Task: estimate the ML-r²SCAN result for florenskyite (FePTi).
Answer: vibrational contribution to the free energy at 600 K -78 meV atom⁻¹

Task: estimate the ML-r²SCAN result for zinc zirconium titanium nitride (Zn₃ZrTi₂N₆) (Pna2₁, No. 33).
Answer: vibrational contribution to the free energy at 600 K -43 meV atom⁻¹

Task: estimate the ML-r²SCAN result for silver rhodium iridium fluoride (Ag₂RhIrF₈) (P1̄, No. 2).
Answer: vibrational contribution to the free energy at 600 K -115 meV atom⁻¹

Q: What does ML-r²SCAN give for SrPd₂Ga intermetallic (R3̄m, No. 166)?
A: The vibrational contribution to the free energy at 600 K is -210 meV atom⁻¹.

Q: What does ML-r2SCAN+rVV10 give for In₂Se₂Te₂Zn (P1, No. 1)?
A: The vibrational contribution to the free energy at 600 K is -210 meV atom⁻¹.

Task: estimate the ML-r2SCAN+rVV10 result for Ag₂CdOSnTe₃ (Cm, No. 8).
Answer: vibrational contribution to the free energy at 600 K -224 meV atom⁻¹

Q: What does ML-r2SCAN+U give for barium gadolinium iron oxide (BaGdFe₂O₅) (Pmma, No. 51)?
A: The vibrational contribution to the free energy at 600 K is -86 meV atom⁻¹.

Task: estimate the ML-r²SCAN result for As₃MnS₆Tl (P31c, No. 159).
Answer: vibrational contribution to the free energy at 600 K -169 meV atom⁻¹

Q: What does ML-r²SCAN give for Ga₂OSi (I4̄2d, No. 122)?
A: The vibrational contribution to the free energy at 600 K is -110 meV atom⁻¹.

Task: estimate the ML-r²SCAN result for LaAu intermetallic (Pnma, No. 62).
Answer: vibrational contribution to the free energy at 600 K -271 meV atom⁻¹

Q: What does ML-r2SCAN+rVV10 give for CeILaN₂ (P2₁/m, No. 11)?
A: The vibrational contribution to the free energy at 600 K is -131 meV atom⁻¹.

Q: What does ML-r²SCAN give for C₆MnN₆Pt (Fm3̄m, No. 225)?
A: The vibrational contribution to the free energy at 600 K is -16 meV atom⁻¹.

Task: estimate the ML-r²SCAN result for Ge₂MgP₄Zn (P2/c, No. 13).
Answer: vibrational contribution to the free energy at 600 K -103 meV atom⁻¹

Task: estimate the ML-r2SCAN+rVV10 result for C₂H₈B₂F₆CuBrO (Cmcm, No. 63).
Answer: vibrational contribution to the free energy at 600 K 85 meV atom⁻¹

Q: What does ML-r2SCAN+rVV10 give for SrTeP2 (Cm)?
A: The vibrational contribution to the free energy at 600 K is -170 meV atom⁻¹.

Task: estimate the ML-r²SCAN result for Ti₂Ni₂Sn intermetallic (P4/mbm, No. 127).
Answer: vibrational contribution to the free energy at 600 K -138 meV atom⁻¹

Q: What does ML-r2SCAN+U give for neodymium magnesium chromium oxide (Nd₄MgCr₃O₁₂) (P1̄, No. 2)?
A: The vibrational contribution to the free energy at 600 K is -48 meV atom⁻¹.

Q: What does ML-r²SCAN give for calcium ruthenium fluoride (CaRuF₆) (P1̄, No. 2)?
A: The vibrational contribution to the free energy at 600 K is -96 meV atom⁻¹.

Q: What does ML-r²SCAN give for Li2In2SiTe6 (P1)?
A: The vibrational contribution to the free energy at 600 K is -205 meV atom⁻¹.

Q: What does ML-r²SCAN give for CeFP (P4/nmm, No. 129)?
A: The vibrational contribution to the free energy at 600 K is -125 meV atom⁻¹.

Task: estimate the ML-r²SCAN result for zinc iridium nitride (ZnIr₂N₂) (I4/mmm, No. 139).
Answer: vibrational contribution to the free energy at 600 K -89 meV atom⁻¹

Task: estimate the ML-r²SCAN result for strontium tin oxide (Sr₂Sn₃O₈) (R3̄m, No. 166).
Answer: vibrational contribution to the free energy at 600 K -55 meV atom⁻¹

Task: estimate the ML-r2SCAN+U result for beryllium magnesium cobalt fluoride (BeMgCo₂F₈) (Amm2, No. 38).
Answer: vibrational contribution to the free energy at 600 K -59 meV atom⁻¹

Q: What does ML-r2SCAN+rVV10 give for N (I4mm, No. 107)?
A: The vibrational contribution to the free energy at 600 K is -92 meV atom⁻¹.